{"formula": "SrMg2Ru9", "sg": "Cmmm", "xc": "ML-r2SCAN", "interband ε2 (3 eV)": 18.6}
{"formula": "Sr2BaIn3Ga4", "sg": "P-4m2", "xc": "ML-r2SCAN", "interband ε2 (3 eV)": 15.0}
{"formula": "Ba4Zn4Si3Ge", "sg": "P42/mcm", "xc": "ML-r2SCAN", "interband ε2 (3 eV)": 15.8}
{"formula": "Mg8Au2Ga", "sg": "Immm", "xc": "ML-r2SCAN", "interband ε2 (3 eV)": 9.7}
{"formula": "Sr11In3Ag3Sn4Pd", "sg": "P-4m2", "xc": "ML-r2SCAN", "interband ε2 (3 eV)": 8.6}
{"formula": "La14Zr4Ti15N26", "sg": "P3112", "xc": "ML-r2SCAN", "interband ε2 (3 eV)": 7.19}
{"formula": "Sr2AuRh", "sg": "P4/mmm", "xc": "ML-r2SCAN", "interband ε2 (3 eV)": 6.24}
{"formula": "Ni4Ir2S", "sg": "R-3m", "xc": "ML-r²SCAN+rVV10", "interband ε2 (3 eV)": 13.8}